Estimated by a model fitted to DFT

With estimated DFT-HSE06, we obtain for Ti on Hf's site next to interstitial Li in HfO2 in Pca21 a binding energy (positive if they attract) (Ti_Hf(-2) + Li_i(+1) → Ti_Hf–Li_i(-1)) of 0.98 eV.
With ML-DFT-HSE06, we obtain for a Mg_C-P_C pair in 4H-silicon carbide (remark: shallow levels aren't counted) a transition level above valence band (+2/+1) of 0.65 eV.
With ML-DFT-HSE06, we obtain for a Ba_Al-Hf_Al pair in α-alumina in R-3c (remark: shallow levels aren't counted) a transition level above valence band (0/-1) of 7.21 eV.
With ML-predicted DFT-HSE06, we obtain for a Mo_Zr-Si_Zr pair in monoclinic zirconia a binding energy (positive if they attract) (Mo_Zr(0) + Si_Zr(0) → Mo_Zr–Si_Zr(0)) of 0.12 eV.